Estimated by a model fitted to DFT

With ML-HSE06, we obtain for Hf at a site normally held by Al as a nearest neighbour of Nb substituting for Al in theta-Al2O3 a binding energy (positive if they attract) (Hf_Al(-1) + Nb_Al(-1) → Hf_Al–Nb_Al(-2)) of 0.84 eV.